Estimates from a network trained on simulations for known or invented materials (not simulated directly).

We ran ML-r2SCAN+rVV10 on bilayer InGaSe3 (remark: this method failed a lab check) and found that its interlayer separation energy is 0.255 J/m^2. We ran ML-r2SCAN+rVV10 on bilayer Mg3Si4O10(OH)2 (remark: this method failed a lab check) and found that its interlayer separation energy is 0.247 J/m^2. When bilayer Pb2Tl2S5 is calculated with ML-r2SCAN+rVV10 (remark: this method failed a lab check), the interlayer separation energy is 0.367 J/m^2. When bilayer SnBi2Te4 is calculated with ML-r2SCAN+rVV10 (remark: this method failed a lab check), the interlayer separation energy is 0.310 J/m^2.